Compound & Space group & Method & Elastic constant C12 [GPa] \\
\hline
Zn3Rh2PdSn3 & #189 & ML-DFT (r2SCAN) & 111 \\
TiZn15CoH7 & #140 & ML-DFT (r2SCAN) & 58 \\
SrCrP2O7 & P-1 & ML-r2SCAN+U & 46 \\
C10H6Br2O2 & #14 & ML-r2SCAN+rVV10 & 11 \\